# Values estimated by a neural network for possibly hypothetical materials (not simulated directly)

ML-r2SCAN gives NaCO₂N₅ (Pnnm) an optical permittivity ε_opt of 2.42.
ML-r2SCAN gives Co as a dilute alloying solute in Mn (I4̄3m) a solution enthalpy referenced to the pure solute element of -0.35 eV.